Machine-learning estimates (not calculations):

Ca5TaSbN4(1 0 2) surface [P4/nmm] by ML-r2SCAN+rVV10 -> ionization potential 2.70 eV
β-(AlxIn1−x)2O3 (x = 0.75)/β-(InxGa1−x)2O3 (x = 0.125) interface, pseudomorphic on β-Ga2O3(010) by an ML model of a dielectric-dependent hybrid + spin-orbit coupling (remark: this method failed a lab check) -> hole barrier from the first layer into the second -0.19 eV
TlInTe2(100) grown on TbMg(110) by ML-r2SCAN+rVV10 (remark: this method failed a lab check) -> work of separation 1.60 J/m²
amorphous Al0.64Y0.13B0.12Ba0.11O1.45 by ML-r2SCAN+rVV10 (remark: a learned potential made the glass) -> Young's modulus 97 GPa